Q: What does ML-HSE06 + SOC give for the CdTe/CdMgTe (Cd content 87.5%) heterojunction, coherently strained to (001)-oriented CdS₀.₀₆₂₅Te₀.₉₃₇₅ (remark: this method failed a lab check)?
A: The valence band discontinuity ΔEv (positive if higher in CdTe) is 0.08 eV.

Task: estimate the ML-HSE06 + SOC result for the InP/AlSb heterojunction, coherently strained to (001)-oriented In₀.₇₅Al₀.₂₅As (remark: this method failed a lab check).
Answer: valence band discontinuity ΔEv (positive if higher in InP) -0.72 eV